The numbers that follow are not calculations or measurements: all are machine-learned estimates of what the specified method would give. Some random noise has been added.

The entry for Ru at an interstitial site at the Si(111) face beneath a layer of TiGe2 (C54) (remark: an idealized interface) records the ML-predicted r2SCAN segregation energy (final minus initial energy as the dopant leaves the semiconductor interior for the best interface site) as about -1.5 eV.
Modelling Hf5Ge3 (Mn5Si3 type) on Si(001) with one Mg atom in place of a host Si atom at the interface (remark: an idealized interface) with ML-predicted r2SCAN, one finds that the interface segregation energy (referenced to the dopant inside the semiconductor, negative if the best interface site attracts it) is -3.3 eV.
Result for Bi on a host lattice site located at the Si(001)/Sn boundary (remark: an idealized interface), ML-predicted r2SCAN level, interfacial dopant segregation energy: -1.7 eV.
The table lists the ML-predicted r2SCAN interface segregation energy for Ir2Si (Co2Si type) on Ge(111) with substitutional Al on the Ge site at the interface (remark: an idealized interface) as about -0.7 eV.
The table lists the ML-predicted r2SCAN interfacial segregation energy for a single H interstitial at an interface site in the Pt5Ga3/Si(001) stack (remark: an idealized interface) as about -0.98 eV.
For the segregation energy per atom (most stable interface position minus a position inside the semiconductor) of Be at a site normally held by Si placed at the Bi (arsenic type)-on-Si(111) interface (remark: an idealized interface), ML-predicted r2SCAN yields about -0.96 eV.
The predicted energy of segregation (dopant at the optimal interface site minus dopant in the semiconductor) for the Pd_i defect placed at the Lu-on-SiGe(001) interface (remark: an idealized interface), using ML-predicted r2SCAN, is -2.2 eV.
As for the Sr5Ge3/Si(110) interface with interstitial Pd (remark: an idealized interface), the segregation energy (energy change on moving the dopant from inside the semiconductor to its most stable interface site) with ML-predicted r2SCAN comes out at -1.9 eV.
The ML-predicted r2SCAN number for the interfacial segregation energy (energy at the preferred interface site, taking the semiconductor interior as zero) of interstitial Na at the junction of In and Ge(110) (remark: an idealized interface) is -1.3 eV.
As for an extra Na atom between lattice sites placed at the Li-on-Si(111) interface (remark: an idealized interface), the best-site segregation energy with ML-predicted r2SCAN comes out at -1.01 eV.
ML-predicted r2SCAN predicts the minimum segregation energy (interface minus semiconductor interior, at the most favourable site) for Cl at an interstitial site at the interface that Ge(110) forms with FeGe (FeSi type) (remark: an idealized interface) to be about -3.4 eV.
Note on one Cu atom in an interstitial position placed at the ScNi-on-Si(001) interface (remark: an idealized interface): minimum segregation energy (interface minus semiconductor interior, at the most favourable site) with ML-predicted r2SCAN is -2.68 eV.
